A fitted model's guesses (not calculations)

Calculations on KBeSb (space group P63/mmc) with ML-r2SCAN+rVV10 yield an effective mass of electrons of 0.7 m0.